# Properties predicted by machine learning for materials that may not exist (not calculations)

Ba2Ca3Mg5O5 (space group Cmcm, no. 63) by ML-r²SCAN → states at Fermi level 0.219 per eV per atom
SrZnCo3Si2Ni2 (space group Fddd, no. 70) by ML-r²SCAN → cohesive energy 4.30 eV/atom
ZrPtZn (space group Cmcm, no. 63) by ML-r²SCAN → unscreened plasma energy of free electrons 4.37 eV
Zr2MoMg3 (space group R-3m) by ML-r²SCAN → resistivity times mean free path along best axis 13.7 ×10⁻¹⁶ Ω m²
LiH9C5O2 (space group P21/c, no. 14) by ML-r2SCAN+rVV10 → volume 8.46 Å³ per atom
Sr2Pt (space group F-43m, no. 216) by ML-r²SCAN → elastic constant (C44) 10.3 GPa
HfTiSb (space group P4/nmm, no. 129) by ML-r²SCAN → resistivity times mean free path along best axis 15.2 ×10⁻¹⁶ Ω m²
RbPuZrTi3IO14 (space group P21) by ML-r²SCAN → electron Frohlich coupling 8.0
VCuB4 (space group Immm, no. 71) by ML-r²SCAN → interband ε2 (1.25 eV) 29.4
In2(TeO3)3 (space group Pnma, no. 62) by ML-r²SCAN → cohesive energy 3.98 eV/atom
Hf5MoN6 (space group C2/m, no. 12) by ML-r²SCAN → interband ε2 (1 eV) 43.1
Mg4V2O9 (space group P-3c1), (10-10) surface, from the bulk band edges by ML-r²SCAN → electron affinity 3.56 eV
Sc3AgCu2 (space group P4mm, no. 99) by ML-r²SCAN → spin polarisation at Fermi level 11 %
Ca8As5Br (space group I-4, no. 82) by ML-r2SCAN+SOC → valence spin splitting 0.02 meV
Pd6AuSn3 (space group C2/m, no. 12) by ML-r²SCAN → volume 17.1 Å³ per atom
Ca2ScGaS5 (space group Cmc21, no. 36), T = 300 K by ML-r2SCAN+rVV10 → four phonon percent of heat carrying phonons scattering 10.8